Estimated by a model fitted to DFT

estimated DFT-HSE06 run on SiC (silicon carbide) (P6_3mc, hexagonal), W diffusing interstitially, 4H, 1+ charge state finished: migration barrier = 2.6 eV
surrogate DFT-r2SCAN run on InGaAs2 (P-4m2, tetragonal), Li diffusing interstitially, ordered zinc-blende, 1+ charge state finished: migration barrier = 0.48 eV
ML-predicted DFT-r2SCAN run on In2O3 (indium oxide) (Ia-3, cubic), migration of the W(In)–V(In) pair, bixbyite, neutral charge state finished: migration barrier = 3.31 eV
ML-predicted DFT-r2SCAN run on Ga2O3 (gallium oxide) (C2/m, monoclinic), Ni diffusing interstitially, β-phase, neutral charge state finished: migration barrier = 0.36 eV
ML-estimated DFT-r2SCAN run on InP (indium phosphide) (F-43m, cubic), migration of the C(P)–V(P) pair, zinc-blende, 2+ charge state finished: migration barrier = 2.21 eV
estimated DFT-HSE06 run on ZnTe (zinc telluride) (F-43m, cubic), migration of the Re(Zn)–V(Zn) pair, zinc-blende, 2- charge state finished: migration barrier = 1.63 eV
ML-predicted DFT-r2SCAN run on LaAlO3 (lanthanum aluminate) (R-3c, rhombohedral), Mo diffusing interstitially, rhombohedral, 2+ charge state finished: migration barrier = 1.6 eV
ML-DFT-r2SCAN run on Si (silicon) (Fd-3m, cubic), migration of the Mg(Si)–V(Si) pair, diamond-cubic, 2+ charge state finished: migration barrier = 1.56 eV
ML-predicted DFT-HSE06 run on ZnO (zinc oxide) (P6_3mc, hexagonal), Nb diffusing interstitially, wurtzite, 5+ charge state finished: migration barrier = 1.64 eV
estimated DFT-r2SCAN run on ZrO2 (zirconia) (P4_2/nmc, tetragonal), migration of the Sr(Zr)–V(Zr) pair, tetragonal, 6- charge state finished: migration barrier = 3.08 eV
estimated DFT-HSE06 run on MgO (magnesium oxide) (Fm-3m, cubic), Y diffusing interstitially, rock-salt, 1+ charge state finished: migration barrier = 1.26 eV
surrogate DFT-r2SCAN run on TiC (Fm-3m), Ge migration by the vacancy mechanism, rock-salt, on Ti's site, paired with a vacancy of Ti finished: migration barrier = 4.76 eV
ML-DFT-r2SCAN run on AlN (P63mc), Mn migration by the interstitial mechanism, wurtzite, charge +3 finished: migration barrier = 2.22 eV
ML-estimated DFT-r2SCAN run on Cu2O (cuprous oxide) (Pn-3m, cubic), In diffusing interstitially, cuprite, 3+ charge state finished: migration barrier = 0.56 eV
surrogate DFT-HSE06 run on GaAs (F-43m), Pd migration by the interstitial mechanism, zinc-blende, charge +1 finished: migration barrier = 0.29 eV
estimated DFT-r2SCAN run on Sc2O3 (Ia-3), W migration by the interstitial mechanism, bixbyite, charge +2 finished: migration barrier = 2.35 eV
surrogate DFT-HSE06 run on Al2O3 (alumina) (R-3c, rhombohedral), Ru diffusing interstitially, corundum, 4+ charge state finished: migration barrier = 4.19 eV
ML-DFT-r2SCAN run on GaSb (gallium antimonide) (F-43m, cubic), migration of the Ba(Ga)–V(Ga) pair, zinc-blende, 2+ charge state finished: migration barrier = 2.03 eV
estimated DFT-r2SCAN run on Y3Al5O12 (YAG) (Ia-3d, cubic), Cr diffusing interstitially, garnet, 3+ charge state finished: migration barrier = 1.17 eV
ML-estimated DFT-HSE06 run on BAs (F-43m), Se migration by the interstitial mechanism, zinc-blende, charge +2 finished: migration barrier = 2.04 eV
ML-predicted DFT-r2SCAN run on Ag (silver) (Fm-3m, cubic), migration of the Mo(Ag)–V(Ag) pair, fcc finished: migration barrier = 0.72 eV
ML-estimated DFT-r2SCAN run on SnO2 (tin dioxide) (P4_2/mnm, tetragonal), migration of the W(Sn)–V(Sn) pair, rutile, 3- charge state finished: migration barrier = 3.47 eV
surrogate DFT-r2SCAN run on NiSi2 (nickel disilicide) (Fm-3m, cubic), migration of the Al(Si)–V(Si) pair, fluorite-type finished: migration barrier = 1.74 eV
ML-DFT-HSE06 run on GaN (gallium nitride) (P6_3mc, hexagonal), P diffusing interstitially, wurtzite, 5+ charge state finished: migration barrier = 2.45 eV